ScPd2Ga on CdTe(001) | ML-r2SCAN with HSE06 band edges (remark: this method failed a lab check) | barrier height Φ$_{Bn}$ 0.20 eV
ZrNi–H-terminated diamond (110) interface | ML-r2SCAN with HSE06 band edges (remark: this method failed a lab check) | barrier height Φ$_{Bn}$ 4.49 eV
TaPd2 on Ga2AsP(110) | ML-r2SCAN with HSE06 band edges (remark: this method failed a lab check) | barrier height Φ$_{Bn}$ 1.04 eV
VP–diamond (100) interface | ML-r2SCAN with HSE06 band edges (remark: this method failed a lab check) | barrier height Φ$_{Bn}$ 4.07 eV
TiFe$_{2}$–AlN (10-10) interface | ML-r2SCAN with HSE06 band edges (remark: this method failed a lab check) | barrier height Φ$_{Bn}$ 2.67 eV
LaRu$_{2}$–ZnS (110) interface | ML-r2SCAN with HSE06 band edges (remark: this method failed a lab check) | barrier height Φ$_{Bn}$ 0.91 eV
ZrRu–Ga$_{2}$AsSb (001) interface | ML-r2SCAN with HSE06 band edges (remark: this method failed a lab check) | barrier height Φ$_{Bn}$ 0.01 eV
YSe–AlGaN$_{2}$ (0001) interface | ML-r2SCAN with HSE06 band edges (remark: this method failed a lab check) | barrier height Φ$_{Bn}$ 1.14 eV
ScPd–ZnSe (001) interface | ML-r2SCAN with HSE06 band edges (remark: this method failed a lab check) | barrier height Φ$_{Bn}$ 0.66 eV
Cr$_{3}$Ga–InGaP$_{2}$ (001) interface | ML-r2SCAN with HSE06 band edges (remark: this method failed a lab check) | barrier height Φ$_{Bn}$ 0.80 eV
TaAl$_{3}$–Si (111) interface | ML-r2SCAN with HSE06 band edges (remark: this method failed a lab check) | barrier height Φ$_{Bn}$ 0.52 eV
Pd$_{2}$Ge–GaAs (110) interface | ML-r2SCAN with HSE06 band edges (remark: this method failed a lab check) | barrier height Φ$_{Bn}$ 0.69 eV